Surrogate-model predictions

Within ML-predicted HSE06, the nearest-neighbour pair of an extra Cu atom between lattice sites and Li occupying one Hf site in polar orthorhombic HfO2 (remark: shallow levels aren't counted) is found to have a position of the -2/-4 level above the VBM of 5.64 eV.

Within ML-estimated HSE06, a Li_i interstitial beside Zn in place of one C atom in 3C-SiC (remark: shallow levels aren't counted) is found to have a +1/0 ionization level above the VBM of 0.63 eV.